melt-quenched amorphous B0.59La0.27Si0.14O1.57 by ML-r2SCAN meta-GGA (remark: a learned potential made the glass) → static dielectric constant 9.4
Cd2ZnMgBa2Te6 in P21/m by ML-r²SCAN+rVV10, quasi-harmonic to first order → mean linear thermal expansion at 300 K by r2SCAN 15.3 10⁻⁶/K
amorphous Si71Ta16P8Zr5 oxide by ML-r2SCAN meta-GGA (remark: a learned potential made the glass) → static dielectric constant 5.50
NiWTi2 in Fddd by ML-r2SCAN meta-GGA → shear modulus 64 GPa
solid solution of chlorine in aluminum at a temperature of 750 K by ML-r2SCAN meta-GGA → free energy of segregation to grain boundaries -1.40 eV
Ba4SbAsO in I4mm by ML-r²SCAN+rVV10 → mean electron mass 0.29 electron masses
Bi3Cr3Te11S in P21/m by ML-r²SCAN+rVV10 (remark: without LO-TO splitting) → top optical phonon 313 cm⁻¹
Cd2HgTl3F9 in P-3m1 by ML-r2SCAN meta-GGA → mean electron mass 0.87 electron masses
Sn2CuSc2 in I41/amd by ML-r2SCAN meta-GGA → shear modulus 41.7 GPa
ZnLiKH4 in Pmma by ML-r²SCAN+U (remark: without LO-TO splitting) → top optical phonon 1690 cm⁻¹
K2TeS4 in Pnma, S_Te center by ML-r²SCAN with HSE06 band edges (remark: further charges may be stable) → transition level above valence band (+1/0) 0.40 eV
Ba2CaCuO4 in P-42m by ML-r²SCAN+U → shear modulus 40.7 GPa
Mg8Na8I3Cl21 in Pnma by ML-r²SCAN+rVV10 → hole mass 3.3 m_e
Ga2SrBr8 in C2/m by ML-r²SCAN+rVV10 → mean lattice thermal conductivity with one isotope of each element at 300 K by the Boltzmann equation in r2SCAN 0.39 W/(m K)
CaAl2O7B2 in R-3c, La_Ca center by ML-HSE06 hybrid DFT (remark: further charges may be stable) → transition level above valence band (+1/0) 5.90 eV
AlBiS in P213, (100) surface plane by ML-RPBE → adsorption energy of CO by RPBE -0.33 eV